formula  space group  system  functional  remark  result
InZnAsSe  Pm, No. 6  -  ML-r2SCAN+D4  -  rigidity modulus 28 GPa
AlGaAs₂(110) with an Y₃Si₅ overlayer  -  -  ML-r2SCAN meta-GGA  -  interfacial energy 0.0 J/m2
LaGe₃N₅  Pna2₁, No. 33  -  ML-r2SCAN+rVV10  without LO-TO splitting  highest Γ-point phonon frequency 948 cm^-1
MoNi₂O₆  P321, No. 150  -  ML-r2SCAN+U  -  hole effective mass 4 m_e
PbSnO₃/KSb₀.₇₅Ta₀.₂₅O₃ heterostructure, (001) orientation, at the in-plane lattice constant of PbHf₀.₇₅Sn₀.₂₅O₃  -  -  an ML model of a dielectric-dependent hybrid with spin–orbit coupling  this method failed a lab check  hole barrier from PbSnO₃ into KTa₀.₂₅Sb₀.₇₅O₃ 0.8 eV
ZrCu₂TeSeS  C2/m, No. 12  neutral V_{Se}, Se-rich regime  ML-r2SCAN+rVV10  -  formation enthalpy 3.5 eV
Hg₇Rb₂  P-3m1, No. 164  -  ML-r2SCAN meta-GGA  -  bare plasma frequency ωpl 3.6 eV
melt-quenched amorphous Ta₂O₅-B₂O₃ (45 mol% B₂O₃, balance Ta₂O₅)  -  -  ML-r2SCAN+rVV10  a learned potential made the glass  tensile modulus 71 GPa
a-Al₂₆B₂₂Co₄₈Si₄  -  -  ML-r2SCAN meta-GGA  a learned potential made the glass  formation energy -0.2 eV/atom
BL Nb₂NS₂  -  -  ML-r2SCAN+rVV10  this method failed a lab check  work of separation W_sep 0.37 J/m2
BaGeS₂(0 0 1) surface  P2₁/c, No. 14  from the bulk band edges  ML-r2SCAN+rVV10  -  IP 4.4 eV
GaIn₃Te₆  I-42m, No. 121  -  ML-r2SCAN+rVV10  -  rigidity modulus 14 GPa
CoMn₃Re₂  P4₃32, No. 212  -  ML-r2SCAN, quasi-harmonic to first order  -  αV/3 at 300 K (r2SCAN) 8 ppm/K
Ti₃La₂O₉  P6₃/m, No. 176  Al_{Ti}  ML-HSE06 hybrid DFT  further charges may be stable  trap level Et − Ev (0/-1) 1.0 eV
Pb₂CuAs₃(0 1 0) surface  Cc, No. 9  -  ML-r2SCAN meta-GGA  -  workfunction 4.4 eV
Fr4KNaTl2Cl12  R-3c  -  ML-r2SCAN+rVV10  -  electron effective mass m* 0.8 m_e
orthorhombic OsAs₂(010) on a cubic ZnTe(111)A substrate, lattice match 3  -  -  ML-r2SCAN+rVV10 with HSE06 band edges  -  hole barrier from OsAs₂ into ZnTe -0.2 eV
Na₂C₃  C2/m, No. 12  sodium diffusion via vacancies, ion charge: 2, path: the easiest  ML-HSE06 on a learned potential's paths  -  migration barrier 0.4 eV
GaAgS₂  I-42d, No. 122  N_{S}  ML-HSE06 hybrid DFT  further charges may be stable  trap level Et − Ev (0/-1) 0.6 eV
Bi₄Ra₈O₁₇  P2₁, No. 4  oxygen diffusion via vacancies, ion charge: -2, path: the easiest  ML-HSE06 on a learned potential's paths  -  migration barrier 0.7 eV
HfTe₆S₁₄Br₆Cl₆  R-3m, No. 166  -  ML-HSE06 hybrid DFT  -  estimated band gap 2.3 eV
Ta4Ni5Se12S3  P-1  -  ML-HSEsol  -  estimated band gap 0.4 eV
W₂Zr₃C₄  P-3m1, No. 164  -  ML-r2SCAN meta-GGA  -  heat of formation -0.6 eV/atom
Bi₅Zn₂Sr₄  P2/m, No. 10  -  ML-r2SCAN+rVV10  -  heat of formation -0.7 eV/atom